Q: What does ML-r2SCAN give for NiCoZnPuN (space group I4/mmm, No. 139)?
A: The plasma frequency is 2.04 eV.

Task: estimate the ML-r2SCAN result for a neutral B monovacancy (V_{B}) in Fe₂DyB₆ (space group Immm, No. 71) (B-rich regime).
Answer: formation energy E_f 1.44 eV

Task: estimate the ML-r²SCAN with HSE06 band edges result for a F dopant on a S site (F_{S}) in IrSiS (space group P2₁/c, No. 14) (remark: further charges may be stable).
Answer: charge-state transition level (0/1−) referenced to the VBM 1.45 eV

Task: estimate the ML-r2SCAN result for Au₅Mg₆Ge (space group P1̄, No. 2).
Answer: bulk modulus 80 GPa

Q: What does ML-HSE06 give for a N dopant on a S site (N_{S}) in Sn₂Ga₂S₅ (space group Pna2₁, No. 33) (remark: further charges may be stable)?
A: The charge-state transition level (0/1−) referenced to the VBM is 0.23 eV.

Q: What does ML-r²SCAN+rVV10 give for Cmcm Y₃Ge₄(001)/F4̄3m ZnSe(110) (remark: this method failed a lab check)?
A: The work of separation is 1.11 J m-2.

Q: What does ML-r²SCAN with HSE06's shift give for a-Lu₀.₄₄Zr₀.₃₄Ti₀.₂₂O₁.₇₈ (remark: a learned potential made the glass; this method failed a lab check)?
A: The estimated Tauc gap energy ET is 4.46 eV.

Q: What does ML-r2SCAN give for c-BN(110) covered by Ho?
A: The interfacial energy σ is 0.90 J m-2.

Q: What does ML-r²SCAN+U give for V₂Bi₅O₁₂ (space group C2, No. 5)?
A: The estimated bandgap energy is 1.29 eV.

Task: estimate the ML-r2SCAN result for TiIn₃Mg₂S₈ (space group R3̄m, No. 166).
Answer: estimated bandgap energy 0.42 eV

Q: What does ML-r2SCAN give for a-Ga₀.₀₈Ge₀.₂₆As₀.₃₉Se₀.₂₇ (remark: a learned potential made the glass)?
A: The static relative permittivity is 17.1.

Q: What does ML-r²SCAN+U and HSE06 give for InTiVF6 (space group Cmmm)?
A: The ion-clamped dielectric constant is 2.75.